## FePSe (P21/c), missing Fe atom
ML-r2SCAN with HSE06 band edges results
remark: further charges may be stable
donor level (0/1+) above Ev: 0.69 eV

## Ba3NF3 (P21/m), La-for-Ba substitution
ML-r2SCAN with HSE06 band edges results
remark: further charges may be stable
donor level (0/1+) above Ev: 2.18 eV

## CaAl2O4 (P21/c), Si on Al's site
ML-r2SCAN with HSE06 band edges results
remark: further charges may be stable
donor level (0/1+) above Ev: 6.00 eV

## zinc silicate (Zn2SiO4) (I-42d), N-for-O substitution
ML-DFT-HSE06 results
remark: further charges may be stable
donor level (0/1+) above Ev: 0.79 eV